compound & symmetry & functional & optical absorption per unit volume of a small spherical particle in water between 400 and 700 nm [μm²/μm³] \\
\hline
Zr2Cu7 & P-6m2 & ML-r2SCAN & 18 \\
Zn$_3$Ir$_2$Sc$_3$ & P$\bar{6}$2m & ML-r2SCAN & 19 \\
BaGeIrPd$_3$Rh$_3$ & Imma & ML-r2SCAN & 15 \\
GaAg$_2$Zn & Fm$\bar{3}$m & ML-r2SCAN & 11 \\
IrCoHf$_6$ & Cmmm & ML-r2SCAN & 14 \\
Nb$_3$Sc$_9$Y$_4$ & P4/mmm & ML-r2SCAN & 19 \\
Ir$_8$TaSc$_3$Zr$_6$ & P2$_1$/m & ML-r2SCAN & 13 \\
Mg$_3$NiSr$_3$ & Imm2 & ML-r2SCAN & 36 \\
ZnBe$_2$Ti$_2$Lu$_2$B$_4$ & Cmmm & ML-r2SCAN & 16 \\
AlInGd & P$\bar{6}$2m & ML-r2SCAN & 12 \\
LaIr2Zn & R-3m & ML-r2SCAN & 14 \\
MoSc$_4$N$_4$ & P4mm & ML-r2SCAN & 20 \\
CdZn$_2$Sc$_2$ & Pmma & ML-r2SCAN & 21 \\
LaCoGe2 & P4/nmm & ML-r2SCAN+rVV10 & 16 \\
Sr4YSiPd12W5 & Pmm2 & ML-r2SCAN & 16 \\
Pt$_4$LaTe & F$\bar{4}$3m & ML-r2SCAN & 11 \\
Zn$_4$Ag$_3$Rh & Pmna & ML-r2SCAN & 23 \\
SrY2MgAl2Rh2 & P3 & ML-r2SCAN & 22 \\
RhCdCaSi$_2$ & I$\bar{4}$m2 & ML-r2SCAN & 20 \\
Ca8Zn6AgPt3 & P4/mmm & ML-r2SCAN & 34 \\
SnNb$_{12}$TiS$_{16}$ & P4/nmm & ML-r2SCAN & 15 \\
Al$_2$Ag$_2$Ti & Cmmm & ML-r2SCAN & 14 \\
In$_3$Zn$_4$NaLa$_2$ & P$\bar{4}$m2 & ML-r2SCAN & 16 \\
Pt$_3$AgSc$_2$ & P4mm & ML-r2SCAN & 15 \\